Machine-learning estimates, not calculations

formula; theory; W_sep [J m-2]
cubic PtAl (110) with a hexagonal Zr5Si3 (10-10) overlayer; surrogate r2SCAN+rVV10; 3.71